Estimated by a model fitted to DFT

Calculations on cubic Pb (100) with a hexagonal NbAu$_2$ (11$\bar{2}$0) overlayer with ML-estimated r2SCAN+rVV10 yield an ideal work of separation of 1.8 J/m2.